Rough figures, taken from calculations and perturbed at random.

Density functional theory with approximate HSE06 hybrid DFT puts the E$_{bind}$ (p-type limit, E$_F$ = E$_v$, positive if bound) for a Ge–Ti defect pair (Ge$_{Al}$–Ti$_{Al}$) in α-Al$_2$O$_3$ at -0.30 eV.
This section concerns substitutional In on Ge site 3 of plane 2, with 2 Ge and 2 Si nearest neighbors, in sample 5 of an amorphous Ti$_{0.50}$(Si,Ge)0.50 contact to Si$_{0.5}$Ge$_{0.5}$, whose electron Schottky barrier shift Δφ$_{Bn}$ in approximate r2SCAN (Ansatz, unrelaxed, spin orbit: False) is 0.47 eV.
System: a N–vacancy defect pair (N$_{O}$–V$_{Y}$) in bixbyite Y$_2$O$_3$; functional: approximate HSE06 hybrid DFT; metastable (1−/2−) level relative to the valence band maximum: 3.1 eV.
Our approximate HSE06+SOC estimate of the conduction-band edge of Si$_{0.3125}$Ge$_{0.5625}$Sn$_{0.125}$ above that of Ge$_{0.875}$Sn$_{0.125}$ for Ge0.875Sn0.125/Si0.3125Ge0.5625Sn0.125 on Ge0.875Sn0.125(001) is -0.02 eV.
The approximate HSE06+SOC number for the conduction-band edge of Si$_{0.5}$Ge$_{0.5}$ above that of Si$_{0.9375}$Sn$_{0.0625}$ of Si0.9375Sn0.0625/Si0.5Ge0.5 on Si0.5Ge0.5(110) is 0.2 eV.
The approximate r2SCAN+rVV10 functional places the separation work for I4mm Pb2ZrTiO6(110) [perovskite (100)] on P4/nmm LaOF(001) at 2.43 J/m2.
With exchange and correlation described by approximate r2SCAN meta-GGA, the segregation energy per defect for a Σ13(510) W grain boundary with P at interstitial site 3 is about -1.8 eV.
In this work, the (1+/0) level relative to the valence band maximum for a Hf–vacancy defect pair (Hf$_{La}$–V$_{La}$) in A-La$_2$O$_3$ at the approximate r2SCAN meta-GGA level is -0.1 eV.
The valence-band edge of ZrSe$_2$ above that of InSe obtained with approximate r2SCAN+rVV10 with HSE06 band edges for a vertical InSe/ZrSe$_2$ heterostructure of monolayers (remark: this method failed a lab check: barrier for holes) is 0.27 eV.
For the E$_{bind}$ (neutral defects, positive if bound) for a Nb–vacancy defect pair (Nb$_{Ti}$–V$_{Sr}$) in antiferrodistortive TiSrO$_3$ (remark: sensitive to the host's soft mode; the perfect host can distort, which the reference lacks; the host may rearrange around v_Sr(0)), the approximate HSE06 hybrid DFT value is about 2.27 eV.
We report the approximate HSE06 hybrid DFT metastable (1−/2−) level's depth below the conduction band minimum for interstitial H next to interstitial H in monoclinic HfO2 (P21/c) as about 1.72 eV.
When a Sn–vacancy defect pair (Sn$_{Ga}$–V$_{O}$) in ZnGaInO$_4$ (P2/m, ordered alloy structure) is treated with approximate HSE06 hybrid DFT, the (3+/1+) level's depth below the conduction band minimum is about 1.91 eV.
